Predictions of a model fitted to DFT (not simulated directly):

At the ML-r2SCAN meta-GGA level, Ti4NbFe3 (space group P4/mmm) shows a sunlight absorbed by an opaque piece of 40.5 %.
At the ML-r2SCAN meta-GGA level, O2AgZn2 (space group C2/c) shows a sunlight absorbed by an opaque piece of 69.5 %.
According to ML-r2SCAN meta-GGA, La2NiCu3Zn4 (space group P21) has a sunlight absorbed by an opaque piece of 31.9 %.
At the ML-r2SCAN meta-GGA level, Sc8CoAl2 (space group Immm) shows a sunlight absorbed by an opaque piece of 45.6 %.
According to ML-r2SCAN meta-GGA, MnPd2 (space group I4/mmm) has a sunlight absorbed by an opaque piece of 38.4 %.
According to ML-r2SCAN meta-GGA, Rh2PtZn2 (space group C2/c) has a sunlight absorbed by an opaque piece of 34.0 %.
According to ML-r2SCAN meta-GGA, La8MgAs3Pt4C4 (space group R-3m) has a sunlight absorbed by an opaque piece of 57.7 %.
At the ML-r2SCAN+rVV10 level, V3Os3PdS12 (space group P4/mmm) shows a sunlight absorbed by an opaque piece of 60.4 %.
At the ML-r2SCAN meta-GGA level, Y4Ni3Zn (space group Pmm2) shows a sunlight absorbed by an opaque piece of 38.5 %.
According to ML-r2SCAN meta-GGA, Ba2Ca3Ta7O14 (space group C2/m) has a sunlight absorbed by an opaque piece of 67.9 %.
According to ML-r2SCAN meta-GGA, MnRhSn (space group P63/mmc) has a sunlight absorbed by an opaque piece of 42.5 %.
According to ML-r2SCAN meta-GGA, Sr3Sc4Ge4 (space group Immm) has a sunlight absorbed by an opaque piece of 57.8 %.
According to ML-r2SCAN meta-GGA, Zr2TiPd9 (space group P4/mmm) has a sunlight absorbed by an opaque piece of 41.9 %.
According to ML-r2SCAN meta-GGA, RhPdGa2 (space group P4/mmm) has a sunlight absorbed by an opaque piece of 40.0 %.
According to ML-r2SCAN meta-GGA, GaAgAuSn2 (space group P4/nmm) has a sunlight absorbed by an opaque piece of 21.1 %.
At the ML-r2SCAN+U level, Ga2Cu25O19 (space group Fd-3m) shows a sunlight absorbed by an opaque piece of 78.7 %.
At the ML-r2SCAN meta-GGA level, Al8Fe20Cu3Ni (space group P-4m2) shows a sunlight absorbed by an opaque piece of 36.8 %.
At the ML-r2SCAN meta-GGA level, La3Mg3IrAu2 (space group P-62m) shows a sunlight absorbed by an opaque piece of 38.6 %.
At the ML-r2SCAN meta-GGA level, AuIr2Zn2 (space group P4/mmm) shows a sunlight absorbed by an opaque piece of 35.6 %.
According to ML-r2SCAN meta-GGA, HfGaCuSnGe6Pt2 (space group Cm) has a sunlight absorbed by an opaque piece of 38.6 %.
At the ML-r2SCAN+rVV10 level, La6Sb2Se3S (space group C2/m) shows a sunlight absorbed by an opaque piece of 58.9 %.
At the ML-r2SCAN meta-GGA level, ScAu5Y2 (space group I4/mmm) shows a sunlight absorbed by an opaque piece of 40.4 %.
At the ML-r2SCAN+rVV10 level, Rb3Ag2PbBr9 (space group P-3m1) shows a sunlight absorbed by an opaque piece of 74.5 %.
At the ML-r2SCAN meta-GGA level, CaFe6B4 (space group P-3m1) shows a sunlight absorbed by an opaque piece of 44.5 %.